Wherever a method is named below, the value is a machine-learned estimate of what it would give, not a calculation or measurement. Some random noise has been added.

Estimated neutral-pair binding energy (positive when the pair is more stable than its separate neutral parts) for the nearest-neighbour pair of substitutional O on the S site and one Cu atom adsorbed on the sheet in monolayer MoS2 (surrogate HSE06): 0.69 eV.
The work of separation (relaxed, with the impurity staying on whichever surface gives the lower energy) for Cd(0001) on Ti2N(110) (anti-rutile structure) with H at an areal density of 13.1 nm^-2 between them (remark: this method has passed no lab check, and failed one on pairs that react), according to surrogate r2SCAN+rVV10, is about 0.9 J/m².
The predicted best-site segregation energy (interface minus semiconductor interior) for NiGe (MnP type) on SiGe(110) with a substitutional Bi atom at the interface (remark: an idealized interface), using surrogate r2SCAN, is -2.1 eV.
The surrogate HSE06 functional places the binding energy (drop in energy from two distant neutral defects to one neutral pair) for the C-on-Ge substitution as a nearest neighbour of substitutional Y on the Si site in SiGe (F-43m) at about 1.9 eV.
Entry for the 1NN complex of one Ge atom in place of a host B atom with Sb at a site normally held by N in BN (P63/mmc): surrogate HSE06 binding energy (energy released when two neutral defects form a neutral pair) = about 2.2 eV.
For a vacant site bordered by one Zn and three Sn in substitutional positions in Ge (Fd-3m) (remark: all defects neutral), the total vacancy-dopant binding energy at the surrogate HSE06 level of theory is 2.9 eV.
The pair stabilization energy (energy saved by combining two neutral defects into a neutral complex) that surrogate HSE06 assigns to a substitutional S atom directly beside the Cl interstitial in silicon is about 1.9 eV.
For Bi substituting for Si at the interface between Gd (hcp) and SiGe(001) (remark: an idealized interface), surrogate r2SCAN gives the dopant segregation energy (positive if the dopant prefers the semiconductor interior to every interface site) as about -2.33 eV.
Next is Rh(111) on TiO2(101) (rutile structure) with 1.1e15 atoms/cm² of H trapped beneath the film (remark: this method failed a lab check: a work of adhesion's change between two substrates), where surrogate r2SCAN+rVV10 puts the work of separation (relaxed separated slabs minus the joined interface, per unit area, with the impurity on its preferred side) at about 0.3 J/m².
Based on surrogate r2SCAN, the work of separation (relaxed, with the impurity staying on whichever surface gives the lower energy) for Au(001) on baddeleyite-type HfO2(-111) with 6.9 C atoms per square nanometre trapped beneath the film (remark: not checked against measurements) is estimated at 0.4 J/m².
Note on an overlayer of W(110) on Nb2O5(111) (B-type pentoxide structure) with 6.9e14 atoms/cm² of S at the buried interface (remark: this method failed a lab check: a work of adhesion's change between two substrates): separation energy per unit area (after relaxation, impurity kept on the side that minimizes the energy) with surrogate r2SCAN+rVV10 is about 0.3 J/m².
For the interfacial segregation energy (energy at the preferred interface site, taking the semiconductor interior as zero) for Sc at an interstitial site at the interface between amorphous La0.6Al0.4O1.5 and Ge(001) (remark: an idealized interface; a learned potential made the glass), the surrogate r2SCAN value is about -6.5 eV.
For a system consisting of a layer of Ta(110) on a substrate of LiYF4(101) (scheelite structure) with B at 0.83 monolayer coverage sandwiched between them (remark: this method failed a lab check: a work of adhesion's change between two substrates), the surrogate r2SCAN+rVV10 film-substrate work of separation (including relaxation, with the impurity remaining on the surface where it is more stable) is 0.8 J/m².
Result for the Cr(110)/anti-CdI2-type Ta2C(01-12) boundary decorated with 1.3e15 atoms/cm² of F (remark: this method has passed no lab check, and failed one on pairs that react), surrogate r2SCAN+rVV10 level, relaxed work of separation (cost per unit area of detaching the film, with the impurity on the more favourable face): 0.9 J/m².
